According to ML-r2SCAN+rVV10 with HSE06 band edges, Ru(0001) on Sn-ended SrSnO3(010) (orthorhombic perovskite structure) has an n-type barrier height of 0.97 eV.
At the ML-r2SCAN+rVV10 with HSE06 band edges level, the BaO-terminated cubic perovskite-type BaSnO₃(001)–CoAl(110) interface shows an n-type barrier height of -0.40 eV.
According to ML-r2SCAN+rVV10 with HSE06 band edges, the Zr-terminated orthorhombic perovskite-type CaZrO₃(010)–Pt(001) interface has an n-type barrier height of 3.03 eV.
According to ML-r2SCAN+rVV10 with HSE06 band edges, the Ga₂O₃(100) (β-gallia type)–Na(110) interface has an n-type barrier height of -0.23 eV.
At the ML-r2SCAN+rVV10 with HSE06 band edges level, the β-YF3-type YF₃(010)–Cu(001) interface shows an n-type barrier height of 3.67 eV.
According to ML-r2SCAN+rVV10 with HSE06 band edges, Ir(111) on Sc2O3(110) (bixbyite structure) has an n-type barrier height of 2.77 eV.
At the ML-r2SCAN+rVV10 with HSE06 band edges level, Cu(111) on LaPO4(010) (monazite structure) shows an n-type barrier height of 3.62 eV.
According to ML-r2SCAN+rVV10 with HSE06 band edges, the ZrO₂(101) (tetragonal zirconia type)–Al₃Sc(111) interface has an n-type barrier height of 1.29 eV.
According to ML-r2SCAN+rVV10 with HSE06 band edges, TiN(001) on Sc2O3(110) (bixbyite structure) has an n-type barrier height of 1.50 eV.
According to ML-r2SCAN+rVV10 with HSE06 band edges, the pseudobrookite-type Ta₃N₅(110)–W(110) interface has an n-type barrier height of 0.35 eV.
At the ML-r2SCAN+rVV10 with HSE06 band edges level, the SiO₂(110) (rutile type)–CuAu(101) interface shows an n-type barrier height of 3.51 eV.
According to ML-r2SCAN+rVV10 with HSE06 band edges, the wurtzite-type GaN(10−10)–Cu₃Au(111) interface has an n-type barrier height of 1.52 eV.
According to ML-r2SCAN+rVV10 with HSE06 band edges, the Al-terminated γ-LiAlO2-type LiAlO₂(101)–Nb(110) interface has an n-type barrier height of 2.63 eV.
At the ML-r2SCAN+rVV10 with HSE06 band edges level, the scheelite-type HfGeO₄(001)–Pt₃Sn(111) interface shows an n-type barrier height of 2.15 eV.
According to ML-r2SCAN+rVV10 with HSE06 band edges, the molybdite-type MoO₃(100)–Os(0001) interface has an n-type barrier height of 0.40 eV.
According to ML-r2SCAN+rVV10 with HSE06 band edges, the fluorite-type CaF₂(111)–Sn(100) interface has an n-type barrier height of 3.91 eV.
At the ML-r2SCAN+rVV10 with HSE06 band edges level, the thortveitite-type Y₂Si₂O₇(110)–Nb(110) interface shows an n-type barrier height of 1.79 eV.
According to ML-r2SCAN+rVV10 with HSE06 band edges, the rock salt-type LiF(110)–Au(001) interface has an n-type barrier height of 6.49 eV.
At the ML-r2SCAN+rVV10 with HSE06 band edges level, the orthorhombic perovskite-type LaScO₃(001)–Os(0001) interface shows an n-type barrier height of 2.51 eV.
At the ML-r2SCAN+rVV10 with HSE06 band edges level, the scheelite-type BaWO₄(001)–Ta(110) interface shows an n-type barrier height of 1.53 eV.
According to ML-r2SCAN+rVV10 with HSE06 band edges, the Si₃N₄(10−10) (β-silicon nitride type)–Cu(001) interface has an n-type barrier height of 3.64 eV.
At the ML-r2SCAN+rVV10 with HSE06 band edges level, the B-type pentoxide-type Nb₂O₅(100)–Au(111) interface shows an n-type barrier height of 0.48 eV.
At the ML-r2SCAN+rVV10 with HSE06 band edges level, the orthorhombic perovskite-type NaTaO₃(120)–Fe(110) interface shows an n-type barrier height of 0.13 eV.
At the ML-r2SCAN+rVV10 with HSE06 band edges level, the La-terminated X1 oxyorthosilicate-type La₂SiO₅(010)–Ni(111) interface shows an n-type barrier height of 2.52 eV.
At the ML-r2SCAN+rVV10 with HSE06 band edges level, the wolframite-type MgWO₄(010)–V(110) interface shows an n-type barrier height of 0.55 eV.
At the ML-r2SCAN+rVV10 with HSE06 band edges level, the B-type pentoxide-type Ta₂O₅(110)–Ta(110) interface shows an n-type barrier height of 0.69 eV.
According to ML-r2SCAN+rVV10 with HSE06 band edges, the lithium niobate-type LiNbO₃(11−20)–Nb(110) interface has an n-type barrier height of 0.76 eV.
At the ML-r2SCAN+rVV10 with HSE06 band edges level, the Al-terminated γ-LiAlO2-type LiAlO₂(101)–In(101) interface shows an n-type barrier height of 2.76 eV.
At the ML-r2SCAN+rVV10 with HSE06 band edges level, the litharge-type SnO(001)–Ni(111) interface shows an n-type barrier height of -0.21 eV.
At the ML-r2SCAN+rVV10 with HSE06 band edges level, the wolframite-type MgWO₄(010)–Os(0001) interface shows an n-type barrier height of 0.76 eV.
At the ML-r2SCAN+rVV10 with HSE06 band edges level, the rock salt-type KBr(110)–Al(001) interface shows an n-type barrier height of 2.43 eV.
According to ML-r2SCAN+rVV10 with HSE06 band edges, the orthorhombic perovskite-type CaTiO₃(100)–CuZn(110) interface has an n-type barrier height of 0.22 eV.